PdH2S4O14 (P2_1/c, No. 14), (20-1) facet | ML-r²SCAN+rVV10 | surface energy per unit area 0.26 J m⁻²